Crystal & Symmetry & System & Theory & Remark & Ionization potential (IP) [eV] \\
\hline
MgYNd2O5Cl(10-1) slab & P2_1/c, #14 & from the bulk band edges & ML-HSE06 & 4f levels left out & 6.46 \\
Ni3Tl2S4(112) slab & Fmmm, #69 & from the bulk band edges & ML-HSE06 & - & 5.58 \\
dibismuth trisulfate (Bi2(SO4)3) & R-3, #148 & (0001) facet, from the bulk band edges & ML-HSE06 & - & 8.53 \\
TiBe2Lu2O7(101) slab & P-42_1m, #113 & from the bulk band edges & ML-HSE06 & - & 7.61 \\
TiBaGeO5(100) slab & C2/c, #15 & from the bulk band edges & ML-r2SCAN & - & 6.47 \\
Ra2HIO6(010) slab & Cm, #8 & from the bulk band edges & ML-r2SCAN & - & 5.67 \\
PaSr2Cs3O6(111) slab & C2/m, #12 & from the bulk band edges & ML-HSE06 & - & 3.53 \\
CrInMnS4(110) slab & Imma, #74 & from the bulk band edges & ML-HSE06 & - & 6.24 \\
ZnCdO2(111) slab & Cmc2_1, #36 & from the bulk band edges & ML-r2SCAN & - & 5.67 \\
GaZnLa3Se7(11-20) slab & P3c1, #158 & from the bulk band edges & ML-HSE06 & - & 5.17 \\
Ba3Cu2Fe2O5S2 & I4/mmm & (001) surface, from the bulk band edges & ML-HSE06 & - & 5.09 \\
GaMg2AgSe4(101) slab & I-42m, #121 & from the bulk band edges & ML-r²SCAN+rVV10 & - & 5.97 \\
Hf4Lu2SrS12(11-21) slab & P-31m, #162 & from the bulk band edges & ML-HSE06 & - & 6.51 \\
europium borohydride (Eu(BH4)2) & Pbcn, #60 & (001) facet, from the bulk band edges & ML-HSE06 & - & 5.37 \\
UNaFrO4(110) slab & C2/c, #15 & from the bulk band edges & ML-r2SCAN & - & 4.47 \\
Al8Ge2Te3Se6S2(0001) slab & R-3m, #166 & from the bulk band edges & ML-r²SCAN+rVV10 & - & 4.90 \\
thortveitite-type indium pyrosilicate(001) slab & - & from the bulk band edges & ML-r2SCAN & - & 8.35 \\
Ge2ON2(110) slab & Cmc2_1, #36 & from the bulk band edges & ML-r2SCAN & - & 7.39 \\
ZnSr2SbN(100) slab & P2_1/m, #11 & from the bulk band edges & ML-HSE06 & - & 2.36 \\
tin(IV) oxide (SnO2) & Imma, #74 & (121) facet, from the bulk band edges & ML-r2SCAN & - & 8.22 \\
Ru2ZnO6(001) slab & P2_12_12, #18 & from the bulk band edges & ML-r2SCAN & - & 6.57 \\
Cs2SrGeO4 & I-4 & (100) surface, from the bulk band edges & ML-HSE06 & - & 6.29 \\
Tl4GeS4(010) slab & Cc, #9 & from the bulk band edges & ML-r²SCAN+rVV10 & - & 5.11 \\
Ag6Se2S & P42/mnm & (210) surface, from the bulk band edges & ML-HSE06 & - & 5.77 \\